Surrogate-model predictions

At the ML-estimated r2SCAN+rVV10 level, Nb₅Si₃(100) on a Mo₅Si₃(100) substrate shows a work of separation of 5.92 J m-2.
At the ML-estimated r2SCAN+rVV10 level, Pt(111) on a Sr₂TiO₄(110) substrate (remark: this method failed a lab check: work of separation) shows a work of separation of 1.3 J m-2.
At the ML-estimated r2SCAN+rVV10 level, LaRu₂(110) on a WC(101̄0) substrate shows a work of separation of 4.35 J m-2.
According to ML-estimated r2SCAN+rVV10, RuAl(100) on a SrPd₅(101̄0) substrate has a work of separation of 4.17 J m-2.
According to ML-estimated r2SCAN+rVV10, CoPt(001) on a Cd₂GeAs₄(001) substrate (remark: this method failed a lab check: work of separation) has a work of separation of 2.27 J m-2.
At the ML-estimated r2SCAN+rVV10 level, Pd₇Se₄(110) on an IrGe₄(0001) substrate shows a work of separation of 2.36 J m-2.
At the ML-estimated r2SCAN+rVV10 level, CoPt(100) on a CdP₂(110) substrate (remark: this method failed a lab check: work of separation) shows a work of separation of 2.31 J m-2.
According to ML-estimated r2SCAN+rVV10, Ir(111) on an AgAlSe₂(110) substrate (remark: this method failed a lab check: work of separation) has a work of separation of 1.96 J m-2.
At the ML-estimated r2SCAN+rVV10 level, YMg(110) on a HfIr₃(110) substrate shows a work of separation of 4.7 J m-2.
According to ML-estimated r2SCAN+rVV10, P4/mmm TiAlN2(001) [rock salt (100)] on Fdd2 Y3Ge5(001) has a work of separation of 2.4 J m-2.
At the ML-estimated r2SCAN+rVV10 level, Ir₃Si₄(100) on a ThCu₂P₂(101̄1) substrate (remark: this method failed a lab check: work of separation) shows a work of separation of 2.03 J m-2.
According to ML-estimated r2SCAN+rVV10, Ta(110)/N-terminated TaN(112̄1) (ε-TaN structure) (remark: this method has passed no lab check, and failed one on pairs that react) has a work of separation of 4.57 J m-2.